{"formula": "ZrPuO₄", "sg": "R-3m", "xc": "ML-r²SCAN shifted to the HSE06 gap", "linear absorption coefficient (direct transitions, 589 nm) [per μm]": 0}
{"formula": "Hg₃BeS₄", "sg": "I-42m", "xc": "ML-r²SCAN+rVV10 shifted to the HSE06 gap", "linear absorption coefficient (direct transitions, 589 nm) [per μm]": 6}
{"formula": "SeH4Fe(HPO3)2", "sg": "I-42m", "xc": "ML-r²SCAN+U+rVV10 shifted to the HSE06 gap", "linear absorption coefficient (direct transitions, 589 nm) [per μm]": 0}
{"formula": "K₃NaMnCl₆", "sg": "C2/m", "xc": "ML-r²SCAN+U+rVV10 shifted to the HSE06 gap", "linear absorption coefficient (direct transitions, 589 nm) [per μm]": 0}
{"formula": "Cs₂Rb₃TlCl₆", "sg": "C2/m", "xc": "ML-r²SCAN+rVV10 shifted to the HSE06 gap", "linear absorption coefficient (direct transitions, 589 nm) [per μm]": 0}
{"formula": "potassium tetrafluorocobaltate(II)", "sg": "I4/mmm", "xc": "ML-r²SCAN+U shifted to the HSE06 gap", "linear absorption coefficient (direct transitions, 589 nm) [per μm]": 0}
{"formula": "NbSi₄N₇", "sg": "F-43m", "xc": "ML-r²SCAN shifted to the HSE06 gap", "linear absorption coefficient (direct transitions, 589 nm) [per μm]": 0}
{"formula": "Na₃Cr₂Br₉", "sg": "P6₃/mmc", "xc": "ML-r²SCAN+U+rVV10 shifted to the HSE06 gap", "linear absorption coefficient (direct transitions, 589 nm) [per μm]": 0}
{"formula": "selenium trioxide", "sg": "Pnma", "xc": "ML-r²SCAN+rVV10 shifted to the HSE06 gap", "linear absorption coefficient (direct transitions, 589 nm) [per μm]": 0}
{"formula": "ordered Cs₀.₅Rb₀.₅TlBr₄", "sg": "I-4", "xc": "ML-r²SCAN+rVV10 shifted to the HSE06 gap", "linear absorption coefficient (direct transitions, 589 nm) [per μm]": 0}
{"formula": "Cs₂ThBrCl₅", "sg": "I4mm", "xc": "ML-r²SCAN+rVV10 shifted to the HSE06 gap", "linear absorption coefficient (direct transitions, 589 nm) [per μm]": 0}
{"formula": "Co₂FeWO₆", "sg": "P1", "xc": "ML-r²SCAN+U shifted to the HSE06 gap", "linear absorption coefficient (direct transitions, 589 nm) [per μm]": 0}
{"formula": "HfV₃O₆", "sg": "R-3", "xc": "ML-r²SCAN+U shifted to the HSE06 gap", "linear absorption coefficient (direct transitions, 589 nm) [per μm]": 15}
{"formula": "Tl₂SO₂F₄", "sg": "C2/m", "xc": "ML-r²SCAN shifted to the HSE06 gap", "linear absorption coefficient (direct transitions, 589 nm) [per μm]": 0}
{"formula": "Sr₆La₄In₂O₁₅", "sg": "Pnma", "xc": "ML-r²SCAN shifted to the HSE06 gap", "linear absorption coefficient (direct transitions, 589 nm) [per μm]": 0}
{"formula": "Ca₂Be₁₃In₃As₁₃", "sg": "Ima2", "xc": "ML-r²SCAN shifted to the HSE06 gap", "linear absorption coefficient (direct transitions, 589 nm) [per μm]": 3}
{"formula": "K₃GdP₂", "sg": "Ibam", "xc": "ML-r²SCAN+rVV10 shifted to the HSE06 gap", "linear absorption coefficient (direct transitions, 589 nm) [per μm]": 1}
{"formula": "SrB2H5O9", "sg": "P1", "xc": "ML-r²SCAN+U shifted to the HSE06 gap", "linear absorption coefficient (direct transitions, 589 nm) [per μm]": 0}
{"formula": "Fr₂TlGaBr₆", "sg": "Fm-3m", "xc": "ML-r²SCAN+rVV10 shifted to the HSE06 gap", "linear absorption coefficient (direct transitions, 589 nm) [per μm]": 0}
{"formula": "Sr₄Cd₂Sn₂Se₃S₆", "sg": "C2/c", "xc": "ML-r²SCAN shifted to the HSE06 gap", "linear absorption coefficient (direct transitions, 589 nm) [per μm]": 0}
{"formula": "Li4Ca3Si2N6", "sg": "C2/m", "xc": "ML-r²SCAN+rVV10 shifted to the HSE06 gap", "linear absorption coefficient (direct transitions, 589 nm) [per μm]": 0}
{"formula": "Mg₂TeO₄", "sg": "P4₁22", "xc": "ML-r²SCAN+U shifted to the HSE06 gap", "linear absorption coefficient (direct transitions, 589 nm) [per μm]": 0}
{"formula": "Sr₂SnAsP", "sg": "P2₁/m", "xc": "ML-r²SCAN+rVV10 shifted to the HSE06 gap", "linear absorption coefficient (direct transitions, 589 nm) [per μm]": 14}
{"formula": "Na₂Bi(IO₃)₅", "sg": "Aem2", "xc": "ML-r²SCAN shifted to the HSE06 gap", "linear absorption coefficient (direct transitions, 589 nm) [per μm]": 0}
{"formula": "FrRhMo₂O₈", "sg": "P-3m1", "xc": "ML-r²SCAN+U shifted to the HSE06 gap", "linear absorption coefficient (direct transitions, 589 nm) [per μm]": 0}
{"formula": "Sr4SbAsIF", "sg": "C2/c", "xc": "ML-r²SCAN shifted to the HSE06 gap", "linear absorption coefficient (direct transitions, 589 nm) [per μm]": 3}
{"formula": "Mg6ZnMnO8", "sg": "P4/mmm", "xc": "ML-r²SCAN+U shifted to the HSE06 gap", "linear absorption coefficient (direct transitions, 589 nm) [per μm]": 0}
{"formula": "Ga(HCO₂)₃", "sg": "R-3c", "xc": "ML-r²SCAN+rVV10 shifted to the HSE06 gap", "linear absorption coefficient (direct transitions, 589 nm) [per μm]": 0}
{"formula": "LiGa(SiO₃)₂", "sg": "Imm2", "xc": "ML-r²SCAN shifted to the HSE06 gap", "linear absorption coefficient (direct transitions, 589 nm) [per μm]": 0}
{"formula": "RbSiSnGeP₃", "sg": "Pmc2₁", "xc": "ML-r²SCAN+rVV10 shifted to the HSE06 gap", "linear absorption coefficient (direct transitions, 589 nm) [per μm]": 1}
{"formula": "KBaGd₃I₃NO₃", "sg": "C2/m", "xc": "ML-r²SCAN+rVV10 shifted to the HSE06 gap", "linear absorption coefficient (direct transitions, 589 nm) [per μm]": 0}
{"formula": "CuMg₃₀FeO₃₂", "sg": "P4/mmm", "xc": "ML-r²SCAN+U shifted to the HSE06 gap", "linear absorption coefficient (direct transitions, 589 nm) [per μm]": 0}